# Neural-network predictions for known or invented materials

Compound	Functional	Interfacial energy [J/m^2]
CuGa2 on diamond(001)	ML-r2SCAN	3.8
LaC2 contact on Ga2AsP(110)	ML-r2SCAN	-0.3
MgLa contact on InAlAs2(110)	ML-r2SCAN	-1.9
NbRh contact on β-Ga2O3(100)	ML-r2SCAN	-0.2
ReSi contact on ZnO(0001)	ML-r2SCAN	-0.6
Ni3Ge contact on Ga2AsP(110)	ML-r2SCAN	1.0
Nb5Si3 contact on AlN(10-10)	ML-r2SCAN	2.7
Cr contact on β-Ga2O3(-201)	ML-r2SCAN	0.8
Ni2Si contact on AlGaN2(10-10)	ML-r2SCAN	2.0
ScSn2 contact on Ge(100)	ML-r2SCAN	0.3
Sc contact on Ga2AsSb(110)	ML-r2SCAN	-2.8
PtSn4 contact on InAs(110)	ML-r2SCAN	0.6
TiIr3 on InGaP2(001)	ML-r2SCAN	0.4
WB2 contact on AlGaSb2(110)	ML-r2SCAN	1.5
PdGa contact on InAs(100)	ML-r2SCAN	0.9
RhGe contact on Ge(110)	ML-r2SCAN	0.9